formula & space group & functional & ω$_p$ [eV] \\
\hline
Cu$_3$Ag$_2$Pt$_6$Rh$_9$ & P-1, #2 & ML-r2SCAN & 3.44 \\